Properties predicted by machine learning (not first-principles results):

Calculations on Ge16H14O5 (P-1) with ML-r2SCAN+rVV10 yield an energy separation between the two lowest conduction bands of 0.11 eV.

With ML-r2SCAN meta-GGA, we obtain for a neutral Ti vacancy in Ti2CrN (P4/mmm) (Ti-rich) a formation energy before geometry optimization of 4.00 eV.